Estimated by a model fitted to DFT

| Compound | Symmetry | System | Method | Remark | Result |
|---|---|---|---|---|---|
| cubic diamond (carbon) | - | Sc–vacancy complex (Sc_C–V_C) | surrogate HSE06 | shallow levels aren't counted | transition level above valence band (-2/-3) 4.24 eV |
| cubic gallium antimonide | - | C–Te complex (C_Sb–Te_Sb) | surrogate HSE06 | - | binding energy (positive if they attract) (C_Sb(-1) + Te_Sb(+1) → C_Sb–Te_Sb(0)) 0.25 eV |
| corundum (aluminum oxide) | - | Ga–Li complex (Ga_Al–Li_Al) | ML-predicted HSE06 | - | binding energy (positive if they attract) (Ga_Al(0) + Li_Al(+1) → Ga_Al–Li_Al(+1)) 0.05 eV |
| alpha-SnO | P4/nmm | Hf on Sn's site next to Si on O's site | ML-estimated HSE06 | shallow levels aren't counted | transition level above valence band (+4/0) 0.32 eV |
| boron nitride (BN) | No. 216 | As–F complex (As_N–F_i) | ML-HSE06 | - | binding energy (positive if they attract) (As_N(0) + F_i(0) → As_N–F_i(0)) 1.11 eV |
| zinc-blende Si0.5Ge0.5 | - | Mg–Zr complex (Mg_Ge–Zr_Si), chemically ordered alloy | ML-predicted HSE06 | - | binding energy (positive if they attract) (Mg_Ge(-2) + Zr_Si(0) → Mg_Ge–Zr_Si(-2)) 0.09 eV |
| 4H-silicon carbide | - | Ag–vacancy complex (Ag_C–V_C) | ML-predicted HSE06 | - | binding energy (positive if they attract) (Ag_C(-1) + v_C(0) → Ag_C–v_C(-1)) 3.66 eV |
| monoclinic zirconium dioxide | No. 14 | Al–O complex (Al_Zr–O_i) | estimated HSE06 | shallow levels aren't counted | transition level below conduction band (0/-1) 3.69 eV |
| cubic indium(III) oxide | - | P–Cu complex (P_O–Cu_i) | ML-estimated HSE06 | - | binding energy (positive if they attract) (P_O(-1) + Cu_i(+1) → P_O–Cu_i(0)) 1.08 eV |
| wurtzite zinc oxide | - | Sc–vacancy complex (Sc_Zn–V_O) | ML-estimated HSE06 | - | binding energy (positive if they attract) (Sc_Zn(+1) + v_O(+2) → Sc_Zn–v_O(+3)) -1.25 eV |
| w-aluminum nitride | - | Fe–Mg complex (Fe_Al–Mg_Al) | ML-HSE06 | - | binding energy (positive if they attract) (Fermi level at mid-gap) 0.08 eV |
| bixbyite scandia | - | C–Mg complex (C_Sc–Mg_Sc) | surrogate HSE06 | - | binding energy (positive if they attract) (C_Sc(-1) + Mg_Sc(-1) → C_Sc–Mg_Sc(-2)) 0.15 eV |